Machine-learning estimates for materials that may not exist (not first-principles results).

When Na4Be3ZnH12 in P-1 is calculated with ML-r2SCAN meta-GGA, the shear modulus of elasticity is 15.7 GPa.

We ran ML-r²SCAN+rVV10 on amorphous In54Hf30W16 oxide (remark: a learned potential made the glass) and found that its elastic modulus (E) is 102 GPa.